# Properties predicted by machine learning for real and hypothetical materials (not simulated directly)

With ML-r2SCAN meta-GGA, we obtain for Ti3AgPd16W4 (space group P-3m1) an incompressibility of 209 GPa.

Calculations on S3B2C6 (space group Fmm2) with ML-DFT (PBEsol) yield an incompressibility of 124 GPa.

With ML-r2SCAN meta-GGA, we obtain for HfPtSi3 (space group Cmmm) an incompressibility of 162 GPa.

With ML-r2SCAN meta-GGA, we obtain for MgTi2TaN4 (space group P4/mmm) an incompressibility of 281 GPa.